Estimated by a model fitted to DFT

Al$_{2}$O$_{3}$ (R$\bar{3}$c), Ru$_{i}$ diffusion, corundum, q = 0; ML-DFT (r2SCAN); migration barrier: 2.11 eV
SiC (F$\bar{4}$3m), Ni$_{i}$ diffusion, 3C, q = +1; surrogate DFT (r2SCAN); migration barrier: 1.91 eV
C (Fd-3m), Br on C's site next to P on C's site; surrogate hybrid DFT (HSE06); complex binding energy (> 0 is attractive) for neutral defects: 2.09 eV
TiO2 (P42/mnm), Fe migration by the vacancy mechanism, rutile, on Ti's site, paired with a vacancy of Ti, charge -5; surrogate DFT (r2SCAN); migration barrier: 1.8 eV
InGaZnO$_{4}$ (P2/m), Sn$_{Ga}$-Be$_{Ga}$, an ordered alloy; ML-estimated hybrid DFT (HSE06); complex binding energy (> 0 is attractive) for Fermi level at the valence band maximum: -0.08 eV
GaAs, H$_{i}$-I$_{As}$; surrogate hybrid DFT (HSE06) (remark: shallow levels aren't counted); transition level (+/3+) above E$_{v}$: 0.01 eV
β-Ga2O3 (C2/m), O on Ga's site next to a vacancy of O; estimated hybrid DFT (HSE06) (remark: shallow levels aren't counted); triple donor level (2+/3+) above E$_{v}$: 1.55 eV
2H-MoS$_{2}$ (P6$_{3}$/mmc), Ti$_{Mo}$-Be$_{Mo}$; estimated hybrid DFT (HSE06) (remark: shallow levels aren't counted); triple acceptor level (3−/2−) above E$_{v}$: 1.19 eV
α-quartz SiO2 (P3221), Sc on Si's site next to Zn on Si's site; ML-hybrid DFT (HSE06); complex binding energy (> 0 is attractive) for neutral defects: 1.64 eV
YOF (R$\bar{3}$m), migration of the La$_{Y}$–Va$_{Y}$ pair, rhombohedral, q = -3; ML-DFT (r2SCAN); migration barrier: 3.14 eV
Si, Na$_{i}$-P$_{Si}$; ML-hybrid DFT (HSE06); complex binding energy (> 0 is attractive) for Fermi level at the valence band maximum: -0.54 eV
MgO, In$_{Mg}$-Cl$_{O}$; surrogate hybrid DFT (HSE06); complex binding energy (> 0 is attractive) for Cl$_{O}^{•}$ + In$_{Mg}^{•}$ -> (Cl$_{O}$–In$_{Mg}$)$^{••}$: -0.57 eV
ZnS (F$\bar{4}$3m), migration of the Ga$_{S}$–Va$_{S}$ pair, zinc-blende, q = -1; ML-predicted DFT (r2SCAN); migration barrier: 2.44 eV
CdTe (F-43m), F migration by the interstitial mechanism, zinc-blende, charge -1; ML-predicted hybrid DFT (HSE06); migration barrier: 0.94 eV
CuAu-I ordered InGaAs$_{2}$, Ni$_{i}$-Sc$_{Ga}$, an ordered alloy; ML-hybrid DFT (HSE06); complex binding energy (> 0 is attractive) for Fermi level in the middle of the gap: 0.18 eV
hexagonal La$_{2}$O$_{3}$ (P$\bar{3}$m1), O$_{i}$-Ti$_{La}$; ML-estimated hybrid DFT (HSE06); complex binding energy (> 0 is attractive) for Ti$_{La}^{•}$ + O$_{i}^{•}$ -> (Ti$_{La}$–O$_{i}$)$^{••}$: 0.36 eV
GaN, Na$_{i}$-Va$_{Ga}$; ML-estimated hybrid DFT (HSE06); complex binding energy (> 0 is attractive) for Fermi level at the conduction band minimum: 3.18 eV
SnO$_{2}$ (P4$_{2}$/mnm), Pt$_{i}$ diffusion, rutile, q = +4; ML-estimated DFT (r2SCAN); migration barrier: 1.46 eV
2H-WSe$_{2}$ (P6$_{3}$/mmc), Va$_{W}$-F$_{Se}$; ML-estimated hybrid DFT (HSE06) (remark: shallow levels aren't counted); double acceptor level (2−/−) above E$_{v}$: 0.95 eV
ZnO, C$_{i}$-Ca$_{Zn}$; ML-predicted hybrid DFT (HSE06); complex binding energy (> 0 is attractive) for neutral defects: 0.23 eV
rhombohedral LaAlO$_{3}$ (R$\bar{3}$c), Y$_{La}$-Mg$_{La}$; ML-hybrid DFT (HSE06) (remark: shallow levels aren't counted); double donor level (+/2+) above E$_{v}$: 0.18 eV
zinc-blende ZnSe (F-43m), P on Zn's site next to a vacancy of Zn; ML-estimated hybrid DFT (HSE06); complex binding energy (> 0 is attractive) for P$_{Zn}^{•}$ + Va$_{Zn}$′′ -> (P$_{Zn}$–Va$_{Zn}$)′: 0.95 eV
zircon-type ZrSiO$_{4}$, Nb$_{Zr}$-Ga$_{O}$; ML-hybrid DFT (HSE06); complex binding energy (> 0 is attractive) for Ga$_{O}$′ + Nb$_{Zr}^{•}$ -> (Ga$_{O}$–Nb$_{Zr}$)$^{×}$: 1.5 eV
zinc-blende SiGe (F-43m), C on Si's site next to O on Si's site, an ordered alloy; ML-hybrid DFT (HSE06); complex binding energy (> 0 is attractive) for C$_{Si}^{×}$ + O$_{Si}^{•}$ -> (C$_{Si}$–O$_{Si}$)$^{•}$: 0.36 eV